# Approximate values from a learned model for real and hypothetical materials (not first-principles results)

hexagonal Mo₆Ga₂Al intermetallic (space group P6̄2m, no. 189) by ML-r²SCAN => position of the reflectivity dip 499 nm